{"formula": "amorphous SiO2/HfO2 stack with an oxide layer whose cations are 75% terbium and 25% beryllium", "xc": "ML-r2SCAN", "remark": "a learned potential made the glass; this method failed a lab check; the HfO2 is largely crystalline", "ΔVT [V]": -0.33}
{"formula": "amorphous SiO2/HfO2 with an oxide layer of 50% Ga and 50% Lu", "xc": "ML-r2SCAN", "remark": "a learned potential made the glass; this method failed a lab check; the HfO2 is largely crystalline", "ΔVT [V]": -0.08}
{"formula": "amorphous SiO2/HfO2 with a dipole layer of Tb oxide (3.6×10¹⁴ cations/cm²)", "xc": "ML-r2SCAN", "remark": "a learned potential made the glass; this method failed a lab check; the HfO2 is largely crystalline", "ΔVT [V]": -0.41}
{"formula": "amorphous SiO2/HfO2 stack with an oxide layer whose cations are 75% protactinium and 25% strontium", "xc": "ML-r2SCAN", "remark": "a learned potential made the glass; this method failed a lab check; the HfO2 is largely crystalline", "ΔVT [V]": -0.37}
{"formula": "amorphous SiO2/HfO2 stack with an oxide layer whose cations are 75% lead and 25% boron", "xc": "ML-r2SCAN", "remark": "a learned potential made the glass; this method failed a lab check; the HfO2 is largely crystalline", "ΔVT [V]": -0.86}
{"formula": "a-SiO2/(Hg,Zr)Ox/a-HfO2 (interlayer with Hg:Zr = 50:50 and 3.6×10¹⁴ cations cm⁻²)", "xc": "ML-r2SCAN", "remark": "a learned potential made the glass; this method failed a lab check; the HfO2 is largely crystalline", "ΔVT [V]": -0.56}
{"formula": "amorphous SiO2/HfO2 stack with an oxide layer whose cations are 75% lutetium and 25% scandium", "xc": "ML-r2SCAN", "remark": "a learned potential made the glass; this method failed a lab check; the HfO2 is largely crystalline", "ΔVT [V]": -0.22}
{"formula": "amorphous SiO2/HfO2 with a dipole layer of Ta oxide (3.6×10¹⁴ cations/cm²)", "xc": "ML-r2SCAN", "remark": "a learned potential made the glass; this method failed a lab check; the HfO2 is largely crystalline", "ΔVT [V]": -0.22}
{"formula": "amorphous SiO2/HfO2 stack with an oxide layer whose cations are 75% gadolinium and 25% cerium", "xc": "ML-r2SCAN", "remark": "a learned potential made the glass; this method failed a lab check; the HfO2 is largely crystalline", "ΔVT [V]": -0.48}
{"formula": "amorphous SiO2/HfO2 with an oxide layer of 50% Mo and 50% P", "xc": "ML-r2SCAN", "remark": "a learned potential made the glass; this method failed a lab check; the HfO2 is largely crystalline", "ΔVT [V]": -0.36}
{"formula": "amorphous SiO2/HfO2 with a dipole layer of Ra oxide (3.6×10¹⁴ cations/cm²)", "xc": "ML-r2SCAN", "remark": "a learned potential made the glass; this method failed a lab check; the HfO2 is largely crystalline", "ΔVT [V]": -1.12}
{"formula": "amorphous SiO2/HfO2 with an oxide layer of 50% Ga and 50% Sc", "xc": "ML-r2SCAN", "remark": "a learned potential made the glass; this method failed a lab check; the HfO2 is largely crystalline", "ΔVT [V]": -0.03}
{"formula": "amorphous SiO2/HfO2 stack with an oxide layer whose cations are 75% lanthanum and 25% rubidium", "xc": "ML-r2SCAN", "remark": "a learned potential made the glass; this method failed a lab check; the HfO2 is largely crystalline", "ΔVT [V]": -1.02}
{"formula": "amorphous SiO2/HfO2 stack with an oxide layer whose cations are 75% lithium and 25% cesium", "xc": "ML-r2SCAN", "remark": "a learned potential made the glass; this method failed a lab check; the HfO2 is largely crystalline", "ΔVT [V]": -1.40}
{"formula": "amorphous SiO2/HfO2 with an oxide layer of 75% W and 25% Pr", "xc": "ML-r2SCAN", "remark": "a learned potential made the glass; this method failed a lab check; the HfO2 is largely crystalline", "ΔVT [V]": -0.31}
{"formula": "amorphous SiO2/HfO2 with an oxide layer of Nb, at 10.9×10¹⁴ cations/cm²", "xc": "ML-r2SCAN", "remark": "a learned potential made the glass; this method failed a lab check; the HfO2 is largely crystalline", "ΔVT [V]": -0.24}